Surrogate-model predictions

ML-predicted hybrid DFT (HSE06) run on HfO2 (Pca21), interstitial H next to interstitial vanadium (V, which isn't a vacancy) finished: binding energy (positive if they attract) (H_i(-1) + vanadium_i(-1) → H_i–vanadium_i(-2)) = 0.35 eV
ML-estimated DFT (r2SCAN) run on 4H-SiC (P6_3mc), diffusion of the Au_{Si}-Va_{Si} complex, 2- charge state finished: migration barrier = 3.43 eV